ML estimates for possibly hypothetical materials

1. rhombohedral YMg₂Sc₂CuF₁₈ in R3̄m: ML-HSE estimated VBM–CBM gap 3.03 eV
2. cubic C(110) deposited on hexagonal BaAgP(0001): ML-r2SCAN+rVV10 with HSE06 band edges VBO (C − BaAgP) -2.00 eV